Neural-network predictions for possibly hypothetical materials.

[ML-HSE06] CePuSe₄O₁₂ (space group P2₁/c, #14): predicted band gap = 2.53 eV